Estimates, from a fitted model

# ML-estimated energy of formation [eV/atom]; ML-estimated Debye temperature [K]
Ag2 Bi1 0.06 162
Br3 Se1 -0.26 120
Eu0.95Ba0.05O -3.14 339
Cl6 Hf1 I1 Li1 -1.66 160
Au1 Cl4 Li1 -0.92 149
TmGa6Fe6 -0.31 386
Br6 N1 S2 Sb1 -0.23 122
I2 Sb1 -0.23 119
PdAgF5 -1.32 210
Co0.2Fe1.8S3O19.75H15.5 -1.27 398
Cu2 Ga5 Nd1 O11 -2.15 509
Sn1 Te2 -0.21 153
Ag9 Li1 Te5 -0.22 144
Cs2 Hf2 O5 -3.17 267
Cu1 Na1 S1 -0.81 323
N2 V1 -0.56 855
Au3 Bi1 0.03 139
H4 In1 Li1 -0.03 224
GeRu2O6 -1.33 583
Cl2 I4 Sn2 Sr1 -1.18 135
AlBiI6 -0.59 108
Mn1.98In1.02O4 (Fd-3m, cubic) -1.98 422
Cu1 Ta1 0.01 301
Co2 O3 -1.27 619
K1 P2 -0.47 244
Bi3 S4 -0.30 185
EuAl3 -0.35 345
PbS2 -0.36 206
Ho3 Ir4 (R-3, rhombohedral) -0.80 215
Br1 Na1 O4 -0.42 266
KNdH2NO5 (Imma) -1.67 298
Br6 Cu1 Rb4 -1.60 130